Compound; Symmetry; Case; Functional; Remark; Result
GaSb/In₀.₉₃₇₅Al₀.₀₆₂₅As, pseudomorphic on In₀.₂₅Al₀.₇₅Sb(001); -; -; ML-HSE06 + SOC; this method failed a lab check; conduction band lineup (In₀.₉₃₇₅Al₀.₀₆₂₅As measured from GaSb) -0.68 eV
W₃Zr₂Si₄; Pnma; -; ML-r2SCAN meta-GGA; -; ωp 2.59 eV
GaNiSb; F4̄3m; -; ML-r2SCAN meta-GGA; -; ωp 5.99 eV
Ir₂CaSiGe; P4/nmm; (201) slab; ML-r2SCAN meta-GGA; -; work function 3.96 eV
BaF₂(110) deposited on TmOI(001); -; -; ML-r2SCAN+rVV10 with HSE06 band edges; 4f levels left out; valence band lineup (BaF₂ measured from TmOI) -1.96 eV
AuCo₃Y₄; P4/mmm; Au–Co antisite pair, charge: 0; ML-r2SCAN meta-GGA; -; close anti-site pair energy 0.09 eV
Pd₇Ta; Cmmm; -; ML-r2SCAN meta-GGA; -; predicted energy gap 0.00 eV
a-Ga₄₀Ge₈Si₁₁As₄₁ (at.%); -; -; ML-r2SCAN+D3; a learned potential made the glass; predicted energy gap excluding band tails 1.65 eV
a-Ge₂₈As₃₂P₁₁Te₂₉ (at.%); -; -; ML-r2SCAN+rVV10; a learned potential made the glass; formation energy per atom (E_form) 0.10 eV atom⁻¹
W₂BaRb₂O₈; C2/c; (100) slab; ML-r2SCAN meta-GGA; -; ionisation energy 5.70 eV
Au₆YN; C2/m; -; ML-r2SCAN meta-GGA; -; incompressibility 128 GPa
Co₅Nb₄As₅; I4̄; Nb-on-Co antisite defect (Nb_Co); ML-r2SCAN with HSE06 band edges; further charges may be stable; donor level (0/1+) above Ev 1.38 eV
MgSe; Fm3̄m; substitutional Sc impurity at the Mg site (Sc_Mg); ML-HSE06 hybrid DFT; further charges may be stable; donor level (0/1+) above Ev 2.39 eV
Y3IrO6; R-3; (11-20) surface; ML-r2SCAN meta-GGA; -; ionisation energy 3.33 eV
Ca(100)/CoAsS(010) stack, lattice match 3; -; -; ML-r2SCAN+rVV10; this method failed a lab check; interfacial work of separation 2.30 J m-2
TiAl(101) on top of KTaO₃(110); -; -; ML-r2SCAN+rVV10 with HSE06 band edges; -; Schottky barrier to the conduction band -0.46 eV